Estimated by a model fitted to DFT

compound	functional	remark	work of separation [J/m²]
Ni(001) on rock salt-structured CaO(110)	surrogate r²SCAN+rVV10	this method failed a lab check: a work of adhesion's change between two substrates	1.9
C2/c Pd5B2(100) on P4/mbm Hf3Si2(110)	surrogate r²SCAN+rVV10	-	4.19